Properties predicted by machine learning for real and hypothetical materials (not first-principles results)

ML-r2SCAN+rVV10 predicts that a neutral vacancy on the sulfur sublattice in Cs₂Ge₂S₅ (space group C2/c) (in the sulfur-rich limit) has a defect formation enthalpy ΔHf of 1.21 eV.
ML-r2SCAN meta-GGA gives a neutral vacancy on the rhodium sublattice in Li₂RhGe (space group F4̄3m) (in the rhodium-rich limit) a defect formation enthalpy ΔHf of 1.13 eV.
ML-r2SCAN meta-GGA predicts that a neutral vacancy on the zinc sublattice in La₂Pt₅Zn₅ (space group Pmmm) (in the zinc-rich limit) has a defect formation enthalpy ΔHf of 1.27 eV.
ML-r2SCAN meta-GGA gives a neutral Be vacancy in MgBeH4 (space group Pnma) (Be-rich) a defect formation enthalpy ΔHf of 1.78 eV.
ML-r2SCAN meta-GGA predicts that a neutral vacancy on the strontium sublattice in Sr₂Ti₃Zn₂N₂ (space group I4̄2m) (in the strontium-rich limit) has a defect formation enthalpy ΔHf of 2.21 eV.
ML-r2SCAN meta-GGA predicts that a neutral Ni vacancy in Ni2SbGa (space group Fm-3m) (Ni-rich) has a defect formation enthalpy ΔHf of -0.28 eV.
ML-r2SCAN meta-GGA predicts that a neutral O vacancy in BiFe(GaO3)2 (space group P-31c) (O-rich) has a defect formation enthalpy ΔHf of 4.08 eV.
ML-r2SCAN+U predicts that a neutral vacancy on the cesium sublattice in CsCr(PO₄)₂ (space group C2/m) (in the cesium-rich limit) has a defect formation enthalpy ΔHf of 6.00 eV.
ML-r2SCAN meta-GGA gives a neutral O vacancy in GdMn7O12 (space group Im-3) (O-rich) a defect formation enthalpy ΔHf of 3.59 eV.
ML-r2SCAN meta-GGA gives a neutral vacancy on the sodium sublattice in NaScS₂ (space group R3̄m) (in the sodium-rich limit) a defect formation enthalpy ΔHf of 3.73 eV.
ML-r2SCAN meta-GGA gives a neutral vacancy on the sulfur sublattice in Ce₄S (space group R3̄m) (in the sulfur-rich limit) a defect formation enthalpy ΔHf of 5.02 eV.
ML-r2SCAN meta-GGA gives a neutral vacancy on the germanium sublattice in Ni2In-type Mg₂Ge (in the germanium-rich limit) a defect formation enthalpy ΔHf of 1.94 eV.
ML-r2SCAN+rVV10 gives a neutral S vacancy in SrCa2S3 (space group Immm) (S-rich) a defect formation enthalpy ΔHf of 5.37 eV.
ML-r2SCAN meta-GGA predicts that a neutral vacancy on the selenium sublattice in ordered BeTe₀.₂₅Se₀.₇₅ (space group R3m) (in the selenium-rich limit) has a defect formation enthalpy ΔHf of 4.85 eV.
ML-r2SCAN meta-GGA predicts that a neutral vacancy on the platinum sublattice in Pd₈BaPt₄ (space group I4/mmm) (in the platinum-rich limit) has a defect formation enthalpy ΔHf of 0.98 eV.
ML-r2SCAN meta-GGA predicts that a neutral vacancy on the nitrogen sublattice in CaIn₂₀Ta₆N₂₇ (space group R3̄m) (in the nitrogen-rich limit) has a defect formation enthalpy ΔHf of 0.31 eV.
ML-r2SCAN+U predicts that a neutral vacancy on the oxygen sublattice in BaCa₂(PO₄)₂ (space group R3̄) (in the oxygen-rich limit) has a defect formation enthalpy ΔHf of 5.15 eV.
ML-r2SCAN+rVV10 predicts that a neutral vacancy on the tellurium sublattice in Ba₇Mg₃ZrSbTe₂ (space group P2₁) (in the tellurium-rich limit) has a defect formation enthalpy ΔHf of 4.46 eV.
ML-r2SCAN meta-GGA predicts that a neutral vacancy on the aluminum sublattice in Pd₂AuAl (space group P4/nmm) (in the aluminum-rich limit) has a defect formation enthalpy ΔHf of 2.72 eV.
ML-HSE06+D3 predicts that a neutral vacancy on the selenium sublattice in TlBi₄In₆GaSe₁₈ (space group Pm) (in the selenium-rich limit) has a defect formation enthalpy ΔHf of 0.75 eV.
ML-r2SCAN meta-GGA predicts that a neutral vacancy on the oxygen sublattice in NiIrTeO₆ (space group P3̄1c) (in the oxygen-rich limit) has a defect formation enthalpy ΔHf of 2.82 eV.
ML-r2SCAN meta-GGA predicts that a neutral vacancy on the oxygen sublattice in C₂₂H₁₄Cl₂O (space group Pc) (in the oxygen-rich limit) has a defect formation enthalpy ΔHf of 3.47 eV.
ML-r2SCAN meta-GGA predicts that a neutral vacancy on the germanium sublattice in W₄Ge₂N₃ (space group P6₃/mmc) (in the germanium-rich limit) has a defect formation enthalpy ΔHf of 0.36 eV.
ML-r2SCAN meta-GGA predicts that a neutral vacancy on the scandium sublattice in ScZnGa₂ (space group P4/mmm) (in the scandium-rich limit) has a defect formation enthalpy ΔHf of 2.76 eV.
ML-r2SCAN meta-GGA gives a neutral vacancy on the gadolinium sublattice in Ba₂GdTaO₆ (space group C2/m) (in the gadolinium-rich limit) a defect formation enthalpy ΔHf of 13.17 eV.
ML-r2SCAN meta-GGA gives a neutral vacancy on the oxygen sublattice in Ti₉N₂O₄ (space group P3̄c1) (in the oxygen-rich limit) a defect formation enthalpy ΔHf of 5.47 eV.
ML-r2SCAN meta-GGA gives a neutral vacancy on the germanium sublattice in LiFe₂Ge (space group Pmmn) (in the germanium-rich limit) a defect formation enthalpy ΔHf of 2.23 eV.
ML-r2SCAN meta-GGA predicts that a neutral vacancy on the nickel sublattice in Ni₂IrSi (space group Fmmm) (in the nickel-rich limit) has a defect formation enthalpy ΔHf of 1.16 eV.
ML-r2SCAN+U predicts that a neutral vacancy on the iron sublattice in Ca₃Fe₂Se₇ (space group Cmc2₁) (in the iron-rich limit) has a defect formation enthalpy ΔHf of 1.70 eV.
ML-r2SCAN meta-GGA gives a neutral vacancy on the scandium sublattice in CaSc₂Au₃ (space group P4/mmm) (in the scandium-rich limit) a defect formation enthalpy ΔHf of 2.17 eV.
ML-r2SCAN meta-GGA predicts that a neutral O vacancy in La2YGaO6 (space group P21/c) (O-rich) has a defect formation enthalpy ΔHf of 6.08 eV.
ML-r2SCAN meta-GGA gives a neutral vacancy on the oxygen sublattice in Ca₂InSbO₆ (space group R3) (in the oxygen-rich limit) a defect formation enthalpy ΔHf of 4.23 eV.